Estimated by a model fitted to DFT

ML-estimated r2SCAN+rVV10 gives the Pd<sub>2</sub>Ge (10-10)/MgAu (110) interface a work of interfacial separation of 2.28 J/m2.

ML-estimated r2SCAN+rVV10 predicts that the Hf<sub>3</sub>AlN (001)/BeF<sub>2</sub> (10-11) interface (remark: this method failed a lab check: work of separation) has a work of interfacial separation of 1.14 J/m2.

ML-estimated r2SCAN+rVV10 gives the V<sub>8</sub>N (110)/SrS<sub>2</sub> (001) interface (remark: this method failed a lab check: work of separation) a work of interfacial separation of 3.68 J/m2.

ML-estimated r2SCAN+rVV10 predicts that CoAl (110)/MoB (112) (remark: this method has passed no lab check, and failed one on pairs that react) has a work of separation (WoS) of 3.98 J/m2.

ML-estimated r2SCAN+rVV10 gives Sr (001)/NiGe (111) (remark: this method has passed no lab check, and failed one on pairs that react) a work of separation (WoS) of 1.8 J/m2.

ML-estimated r2SCAN+rVV10 gives AgMg(110) on OsO2(110) (rutile structure) (remark: this method has passed no lab check, and failed one on pairs that react) a work of separation (WoS) of 2.44 J/m2.

ML-estimated r2SCAN+rVV10 gives the YbSi<sub>2</sub> (11-20)/hexagonal YSi<sub>2</sub> (11-20) interface a work of interfacial separation of 1.38 J/m2.

ML-estimated r2SCAN+rVV10 gives P63/m Nb3Se4(11-20) on Pm-3m LaPb3(111) a work of interfacial separation of 0.87 J/m2.

ML-estimated r2SCAN+rVV10 gives Pca21 PtGeSe(010) on P3121 Te(10-10) a work of interfacial separation of 0.4 J/m2.

ML-estimated r2SCAN+rVV10 gives the BaTe<sub>3</sub> (001)/La<sub>2</sub>O<sub>2</sub>S (01-11) interface a work of interfacial separation of 0.32 J/m2.

ML-estimated r2SCAN+rVV10 predicts that Pm-3m TiRu(110) on P4/mmm TiAl(110) has a work of interfacial separation of 3.99 J/m2.

ML-estimated r2SCAN+rVV10 gives the Fe (110)/PbCl<sub>2</sub> (001) interface (remark: this method failed a lab check: work of separation) a work of interfacial separation of 1.14 J/m2.

ML-estimated r2SCAN+rVV10 predicts that Pnnm CaBr2(010) on Pnma BaCl2(100) has a work of interfacial separation of 0.51 J/m2.

ML-estimated r2SCAN+rVV10 gives the CuTe (001)/Ca (111) interface a work of interfacial separation of 1.72 J/m2.

ML-estimated r2SCAN+rVV10 gives the TiSi<sub>2</sub> (010) (Fddd)/FeAs<sub>2</sub> (101) interface (remark: this method failed a lab check: work of separation) a work of interfacial separation of 2.58 J/m2.

ML-estimated r2SCAN+rVV10 predicts that the Zr (10-10)/AgScO<sub>2</sub> (01-12) interface (remark: this method failed a lab check: work of separation) has a work of interfacial separation of 3.13 J/m2.